Estimated by a model fitted to DFT

surrogate HSE06 predicts that As on O's site next to Hf on Zr's site in monoclinic ZrO2 [P21/c] (remark: shallow levels aren't counted) has a transition level above valence band (+1/-1) of 2.45 eV. estimated HSE06 gives a nearest-neighbor V(N)–La(B) pair in cubic boron nitride [F4̄3m, No. 216] (remark: shallow levels aren't counted) a transition level above valence band (+2/+1) of 1 eV. estimated HSE06 gives a nearest-neighbor Se(P)–As(In) pair in ZB indium phosphide (remark: shallow levels aren't counted) a transition level above valence band (+2/+1) of 0.02 eV. ML-estimated HSE06 gives a nearest-neighbor Sc(Sn)–Al(Sn) pair in tetragonal rutile tin dioxide (remark: shallow levels aren't counted) a transition level above valence band (+1/0) of 0.45 eV.